According to ML-r2SCAN, Ba₃Ho₂O₆ [I4/mmm] has an electronic permittivity by r2SCAN of 3.89.